Rough figures, taken from calculations and perturbed at random

* 4H-SiC (P6₃mc), H interstitial paired with the C vacancy (Hᵢ–V_C): approximate hybrid DFT (HSE06) pairing energy for (V_C-Hᵢ)⁰ formed from V_C¹⁺ + Hᵢ¹⁻ (isolated defects minus complex) 1.87 eV
* baddeleyite-type HfO₂, Mg atom occupying a Hf lattice site paired with a Ca atom occupying a Hf lattice site (Mg_Hf–Ca_Hf): approximate hybrid DFT (HSE06) (remark: the host may rearrange around Ca_Hf–Mg_Hf(0); the host may rearrange around Ca_Hf(0); the host may rearrange around Mg_Hf(+2)) pairing energy for Fermi level at the host's own trapped hole's level (isolated defects minus complex) 0.2 eV